Machine-learning estimates, not calculations

4H-silicon carbide, arsenic–magnesium defect pair (AsC–MgSi) by ML-estimated HSE06 (remark: shallow levels aren't counted) -> transition level above valence band (+1/0) 0.51 eV
gallium arsenide, niobium–carbon defect pair (Nb_Ga–C_i) by ML-HSE06 (remark: shallow levels aren't counted) -> transition level above valence band (+1/0) 0.61 eV
monoclinic hafnium oxide in P21/c, no. 14, beryllium–lithium defect pair (Be_Hf–Li_i) by ML-predicted HSE06 -> binding energy (positive if they attract) (between neutral defects) 5.54 eV
monoclinic IGZO in P2/m, no. 10, arsenic–tin defect pair (AsGa–SnIn), alloy with ordered site occupancy by ML-predicted HSE06 -> binding energy (positive if they attract) (between neutral defects) -0.01 eV
aluminum nitride, carbon–strontium defect pair (CN–SrAl) by estimated HSE06 (remark: shallow levels aren't counted) -> transition level below conduction band (+2/0) 4.47 eV
hexagonal germanium dioxide, arsenic–magnesium defect pair (AsO–MgGe) by ML-predicted HSE06 (remark: shallow levels aren't counted) -> transition level above valence band (0/-1) 3.51 eV
cubic calcium fluoride in Fm-3m, no. 225, silicon–titanium defect pair (SiCa–TiCa) by estimated HSE06 -> binding energy (positive if they attract) (Si_Ca(+2) + Ti_Ca(0) → Si_Ca–Ti_Ca(+2)) 1.06 eV
h-boron nitride, gallium–vacancy defect pair (GaB–VB) by ML-predicted HSE06 -> binding energy (positive if they attract) (Ga_B(0) + v_B(-1) → Ga_B–v_B(-1)) 1.52 eV
magnesium oxide, aluminum–yttrium defect pair (AlMg–YMg) by surrogate HSE06 -> binding energy (positive if they attract) (Al_Mg(+1) + Y_Mg(0) + e⁻ → Al_Mg–Y_Mg(0)) 0.46 eV
gallium nitride, zirconium–hydrogen defect pair (Zr_Ga–H_i) by ML-estimated HSE06 (remark: shallow levels aren't counted) -> transition level above valence band (+2/0) 2.1 eV
cubic carbon in Fd-3m, no. 227, gold–potassium defect pair (Au_C–K_i) by estimated HSE06 (remark: shallow levels aren't counted) -> transition level above valence band (-1/-2) 4.17 eV
α-alumina, germanium–chlorine defect pair (Ge_Al–Cl_i) by ML-estimated HSE06 (remark: shallow levels aren't counted) -> transition level above valence band (0/-2) 5.8 eV
zinc oxide, carbon–gallium defect pair (CZn–GaZn) by estimated HSE06 -> binding energy (positive if they attract) (C_Zn(0) + Ga_Zn(+1) → C_Zn–Ga_Zn(+1)) 0.28 eV
ZnTe in F-43m, N on Te's site next to interstitial vanadium (V, which isn't a vacancy) by surrogate HSE06 (remark: shallow levels aren't counted) -> transition level below conduction band (0/-1) 0.07 eV
diamond cubic Si in Fd-3m, Pt on Si's site next to interstitial Cl by ML-HSE06 (remark: shallow levels aren't counted) -> transition level above valence band (0/-1) 0.93 eV
bixbyite indium oxide, niobium–nitrogen defect pair (Nb_In–N_i) by ML-estimated HSE06 -> binding energy (positive if they attract) (Nb_In(+2) + N_i(+1) → Nb_In–N_i(+3)) -0.37 eV
indium phosphide, cadmium–iron defect pair (Cd_In–Fe_i) by estimated HSE06 -> binding energy (positive if they attract) (between neutral defects) 1.5 eV
cubic boron arsenide, fluorine–hydrogen defect pair (F_i–H_i) by estimated HSE06 (remark: shallow levels aren't counted) -> transition level above valence band (0/-1) 1.54 eV
α-tin monoxide in P4/nmm, no. 129, carbon–yttrium defect pair (CO–YSn) by ML-predicted HSE06 -> binding energy (positive if they attract) (Fermi level at the valence band's top) -0.49 eV
cadmium telluride, fluorine–magnesium defect pair (FTe–MgCd) by ML-estimated HSE06 -> binding energy (positive if they attract) (F_Te(-1) + Mg_Cd(0) → F_Te–Mg_Cd(-1)) 0.36 eV
gallium phosphide, carbon–fluorine defect pair (CP–FP) by estimated HSE06 -> binding energy (positive if they attract) (Fermi level at the valence band's top) 0.82 eV
orthorhombic disilicon dinitride oxide in Cmc21, no. 36, iron–vacancy defect pair (FeSi–VN) by ML-predicted HSE06 -> binding energy (positive if they attract) (Fermi level at mid-gap) 2.39 eV
zinc-blende Si0.5Ge0.5, platinum–tin defect pair (PtGe–SnSi), alloy with ordered site occupancy by surrogate HSE06 (remark: shallow levels aren't counted) -> transition level above valence band (0/-1) 0.69 eV
anatase TiO2 in I41/amd, Al on Ti's site next to Cl on O's site by estimated HSE06 -> binding energy (positive if they attract) (Fermi level at mid-gap) 0.58 eV